Machine-learning estimates for possibly hypothetical materials (not first-principles results)

| formula | space group | case | functional | remark | result |
|---|---|---|---|---|---|
| AlSbB₂O₆ | No. 15 | (010) slab, from the bulk band edges | ML-DFT-HSE06 | - | ionization potential 7.46 eV |
| interface of Al₀.₃₁₂₅Ga₀.₆₈₇₅As₀.₄₃₇₅P₀.₅₆₂₅ with In₀.₅₆₂₅Ga₀.₄₃₇₅As₀.₃₁₂₅P₀.₆₈₇₅, strained to GaAs (110) | - | - | ML-HSE06+SOC | this method failed a lab check | conduction band offset E_c(In₀.₅₆₂₅Ga₀.₄₃₇₅As₀.₃₁₂₅P₀.₆₈₇₅) − E_c(Al₀.₃₁₂₅Ga₀.₆₈₇₅As₀.₄₃₇₅P₀.₅₆₂₅) -0.28 eV |
| TlNHCl | No. 14 | - | ML-HSE06+D3 | - | estimated band-gap energy 2.71 eV |
| Ag₃As₄₀Se₅₇ glass (at.%) | - | - | ML-r2SCAN+rVV10 | a learned potential made the glass | formation energy per atom (E_form) -0.02 eV per atom |
| Ir | Fm-3m | dilute In solute | ML-DFT-r2SCAN | - | enthalpy of solution from the pure element 0.51 eV |
| KRbSe | No. 14 | - | ML-r2SCAN+rVV10 | without LO-TO splitting | highest optical phonon frequency at Γ 146 1/cm |
| Sr₄TeOs₃O₁₂ | No. 62 | - | ML-r2SCAN and PBEsol+U | - | optical dielectric constant 9.5 |
| Si₀.₉₅Y₀.₀₅O₀.₆₆N₀.₈₈ glass | - | - | ML-r2SCAN+rVV10 | a learned potential made the glass | E 174 GPa |
| amorphous Lu₀.₈Ho₀.₂O₁.₅/Ge | - | - | ML-r2SCAN with hybrid band edges | a learned potential made the glass; this method failed a lab check; 4f levels left out | conduction band offset E_c(Lu₀.₈Ho₀.₂O₁.₅) − E_c(Ge) 2.62 eV |
| Au₃In on top of Ga₂AsP(001) | - | - | ML-r2SCAN with HSE06 band edges | this method failed a lab check | electron injection barrier 1.31 eV |
| film of P6₃/mmc RhTe(10-11) on Im-3m Mo(100) | - | - | ML-r2SCAN+rVV10 | this method failed a lab check | work of separation 3.39 J m⁻² |
| (TiO₂)₀.₄₃₉(SiO₂)₀.₃₄₁(Al₂O₃)₀.₁₄(Ta₂O₅)₀.₀₇₉ glass | - | - | ML-DFT-r2SCAN | a learned potential made the glass | formation energy per atom (ΔE_f) -2.98 eV per atom |